ML estimates for known or invented materials (not first-principles results).

We ran ML-r²SCAN on Ba2Ge3Mg2 (C2/m) and found that its K0 is 41 GPa. We ran ML-r²SCAN on CdCu4Yb (F-43m) and found that its K0 is 104 GPa. When Ir2MgNb (P4/mmm) is calculated with ML-r²SCAN, the K0 is 198 GPa. When CsScTe3Zn (Cmcm) is calculated with ML-r²SCAN+rVV10, the K0 is 25 GPa.